Estimates, from a fitted model

Columns: ML-estimated static dielectric constant; ML-estimated band gap [eV]
AgTa0.8Nb0.2O3, 320 3.0
LiMoNaO4, 6.1 4.4
Bi2S7Sm2Sr, 43 1.3
BH5InNO9V2, 7.5 3.0
CaHo2O4, 21 5.5
F6MnTi, 8 3.3
Nd2O9SiTi2, 24 3.5
S6SnV3, 17 0.35